Surrogate-model predictions

At the ML-estimated HSE06 level, a Mn interstitial beside a F atom occupying an O site in monoclinic ZrO2 (remark: shallow levels aren't counted) shows a ε(+4/+3) − E_V of 1.75 eV.

According to ML-estimated HSE06, Se substituting for O beside Mo substituting for Hf in baddeleyite-type HfO2 (remark: shallow levels aren't counted) has an energy of the 0/-1 transition above the valence band top of 4.32 eV.

According to ML-predicted HSE06, Ge occupying one Mg site with Zn substituting for Mg as its nearest neighbour in rock-salt MgO (remark: shallow levels aren't counted) has a ε(-1/-2) above the valence band maximum of 6.01 eV.

According to ML-predicted HSE06, a nearest-neighbor pair of a C atom at an interstitial site and Ag on the Ga site in wurtzite GaN (remark: shallow levels aren't counted) has a E(+2/+1) − E_VBM of 0.15 eV.

According to ML-estimated HSE06, the Cl_i-Li_i complex in wurtzite AlN (P63mc) (remark: shallow levels aren't counted) has a position of the +2/+1 level above the VBM of 2.58 eV.